Surrogate-model predictions

HfRu(110) (Pm-3m) deposited on Mo2C(010) (Pbcn) was studied in estimated r²SCAN+rVV10, where its work of separation equals 4.45 J/m².

K2Se3(010) (Cmc2_1) deposited on SrO2(001) (I4/mmm) was studied in estimated r²SCAN+rVV10, where its work of separation equals 0.39 J/m².

Within estimated r²SCAN+rVV10, Fm-3m ScB12(100) on Immm LiC(011) (remark: this method failed a lab check: work of separation) is found to have a work of separation of 1.68 J/m².

Zr3AlN(021) (Cmcm) deposited on Gd2BiO2(103) (I4/mmm) was studied in estimated r²SCAN+rVV10, where its work of separation equals 2.33 J/m².